All values below are estimates from a machine-learned model of what the named method would give, not calculations or measurements. Some random noise has been added.

The ML-estimated HSE06 prediction for the binding energy (separated minus paired, all defects neutral) of an extra Ti atom between lattice sites captured by a single O vacancy in In2O3 (Ia-3) is 0.56 eV.
The pair stabilization energy (energy saved by combining two neutral defects into a neutral complex) obtained with ML-estimated HSE06 for a complex of the Ta_i defect and substitutional F on the As site at nearest-neighbour separation in BAs (F-43m) is 3.3 eV.
Applied to Sc substituting for Al in the first coordination shell of a single Pd atom replacing Al in zinc-blende AlAs, ML-estimated HSE06 gives the pairing energy (isolated neutral defects minus neutral pair, positive if bound) as about 0.6 eV.
We report the ML-estimated HSE06 neutral-pair binding energy (positive when the pair is more stable than its separate neutral parts) for the nearest-neighbour pair of a single Mn interstitial and the Mo_i defect in GaSb as about 1.98 eV.
ML-estimated HSE06 puts the binding energy (cost of moving the two defects far apart, all species neutral) for a defect pair in GaN with the N_i defect next to Hf at an interstitial site at 3.5 eV.
If ML-estimated HSE06 is used for Nb at a site normally held by Ti in the first coordination shell of an empty Ti lattice site in anatase TiO2 (remark: all defects neutral), the resulting defect-defect binding energy is 3.36 eV.
The binding energy (drop in energy from two distant neutral defects to one neutral pair) that ML-estimated HSE06 assigns to the first-neighbour pair formed by a single Y atom replacing W and the S monovacancy in monolayer WS2 is about 1.3 eV.
Entry for a complex of the Mn-on-Ga substitution and Sc occupying one Ga site at nearest-neighbour separation in GaP (F-43m) (remark: all defects neutral): ML-estimated HSE06 defect-defect binding energy = 0.7 eV.
For a pair of adjacent defects in Al2O3 (R-3c) comprising an interstitial H atom and the Ru interstitial, the neutral complex binding energy expected from ML-estimated HSE06 is about 0.87 eV.
For the pair dissociation energy (energy needed to split the neutral pair into isolated neutral defects) for Zr occupying one Ga site and the Ca-on-Ga substitution in adjacent positions in the wurtzite GaN lattice, the ML-estimated HSE06 value is about 3.47 eV.
Property: pair binding energy (energy of the isolated neutral defects minus that of the neutral pair); system: a single Ni atom replacing Sn adjacent to S on the O sublattice in rutile SnO2; ML-estimated HSE06 value: 1.41 eV.
When the nearest-neighbour pair of Ti at an interstitial site and the As-on-Ga substitution in zinc-blende GaSb is treated with ML-estimated HSE06, the association energy (energy released on pairing, with all species neutral) is 0.8 eV.
In ML-estimated HSE06, the pair binding energy (energy of the isolated neutral defects minus that of the neutral pair) associated with a defect pair in zinc-blende InP with substitutional C on the In site next to the Li_i defect is 0.8 eV.
Note that the ML-estimated HSE06 binding energy (cost of moving the two defects far apart, all species neutral) for the 1NN complex of the Pd interstitial with the C-on-S substitution in bulk 2H-MoS2 is 2.1 eV.
